Machine-learning estimates, not calculations

ML-predicted r2SCAN+rVV10 gives I4/mmm Sr2ZnN2(110) on R-3m LiCoO2(0001) a work of separation of 1.26 J/m². ML-predicted r2SCAN+rVV10 predicts that a film of Li(110) on Ta-terminated tungsten carbide-structured TaN(10−11) (remark: this method has passed no lab check, and failed one on pairs that react) has a work of separation of 2.13 J/m². ML-predicted r2SCAN+rVV10 gives body-centered cubic Ra(110) grown on post-perovskite CaPtO3(110) (remark: this method failed a lab check: work of separation) a work of separation of 3.74 J/m². ML-predicted r2SCAN+rVV10 gives hexagonal Na3As(0001) grown on hexagonal WSe2(0001) a work of separation of 0.37 J/m². ML-predicted r2SCAN+rVV10 gives cubic LaTe(100) grown on cubic LiCl(100) (remark: this method failed a lab check: work of separation) a work of separation of 0.37 J/m². ML-predicted r2SCAN+rVV10 gives TiO2(110) (P4_2/mnm) grown on cubic Li2Te(110) a work of separation of 0.95 J/m². ML-predicted r2SCAN+rVV10 predicts that Pnnm CuSe2(010) on Pnma TcP3(100) (remark: this method failed a lab check: work of separation) has a work of separation of 1.42 J/m². ML-predicted r2SCAN+rVV10 gives hexagonal TaS2(0001) grown on trigonal ZrSe2(0001) (remark: this method failed a lab check: work of separation) a work of separation of 0.29 J/m².